Predictions of a model fitted to DFT.

compound; space group; case; method; remark; (1+/0) level relative to the valence band maximum [eV]
AcScTeO6; P312; O vacancy; ML-DD-RSH-CAM; further charges may be stable; 3.6